HfAu₈Cd₃ (space group #160) by ML-DFT (r2SCAN) -> estimated band gap 0.00 eV